Task: estimate the ML model of a dielectric-dependent hybrid+SOC result for β-In0.5Ga1.5O3/β-Al0.5In0.25Ga1.25O3 on β-Al0.75Ga1.25O3(−201) (remark: this method failed a lab check).
Answer: valence-band edge of β-In0.5Ga1.5O3 above that of β-Al0.5In0.25Ga1.25O3 0.18 eV

Q: What does an ML model of a learned potential give for Si0.86Ta0.07La0.07Ox glass?
A: The mass density ρ_m is 2.78 g cm⁻³.